Estimates only: a machine-learned model predicted what each named method would give, and no value below is a calculation or measurement. Some random noise has been added.

Turning to the Cd(0001)/B-ended aluminium diboride-type AlB2(0001) stack with F impurities at 1.3e15 cm⁻² between the layers (remark: not checked against measurements), the ML-predicted r2SCAN work of separation (relaxed, with the impurity staying on whichever surface gives the lower energy) amounts to about 0.12 J/m2.
Result for the interface between Ag(111) and LaInO3(010) (orthorhombic perovskite structure) containing 8.4 atoms of O per square nanometre (remark: this method failed a lab check: a work of adhesion's change between two substrates), ML-predicted r2SCAN+rVV10 level, relaxed adhesion energy (work per area to split the interface, minimized over which surface keeps the impurity): 1.7 J/m².
Modelling the Nb(110)/LiYF4(101) (scheelite structure) interface after the addition of P at a coverage of 0.17 ML (remark: not checked against measurements) with ML-predicted r2SCAN, one finds that the relaxed work of separation (cost per unit area of detaching the film, with the impurity on the more favourable face) is 0.63 J/m².
The ML-predicted r2SCAN+rVV10 functional places the relaxed work of separation (impurity left on the energetically preferred surface) for the Mo(110)/rock salt-type TaN(001) stack with a sheet density of 2.1e14 Mg atoms per cm² between the layers (remark: this method has passed no lab check, and failed one on pairs that react) at 2.77 J/m2.
Evaluating the relaxed work of adhesion for the interface between Pd(111) and SrSnO3(001) (orthorhombic perovskite structure) containing 8.7e14 F atoms per square centimetre (remark: this method failed a lab check: a work of adhesion's change between two substrates) with ML-predicted r2SCAN+rVV10 gives about 2.22 J/m².
For Mo(110) deposited over S at a dose of 2.9e14 cm^-2 on bixbyite-type Sc2O3(110) (remark: not checked against measurements), the work of separation (relaxed separated slabs minus the joined interface, per unit area, with the impurity on its preferred side) at the ML-predicted r2SCAN level of theory is about 0.7 J/m².
With ML-predicted r2SCAN, the work of separation (relaxed, with the impurity staying on whichever surface gives the lower energy) for the Re(0001)/NbN(001) (rock salt structure) boundary decorated with B impurities at 1.2e15 cm⁻² (remark: not checked against measurements) is 2.4 J/m2.
The ML-predicted r2SCAN relaxed work of adhesion for the Au(111)/Ti-ended Ti2SC(0001) (211 MAX structure) junction incorporating O at a dose of 1.5e15 cm^-2 (remark: not checked against measurements) is 0.0 J/m2.
System: the Ag(111)/delafossite-type PtCoO2(01-12) boundary decorated with B at 2.3 atoms per nm² (remark: not checked against measurements); functional: ML-predicted r2SCAN; interfacial work of separation: 0.8 J/m2.
For the relaxed work of separation (impurity left on the energetically preferred surface) for the TiN(001)-on-quartz-type SiO2(0001) interface carrying 9.7 atoms/nm² of Cl (remark: not checked against measurements), the ML-predicted r2SCAN value is about 0.1 J/m².
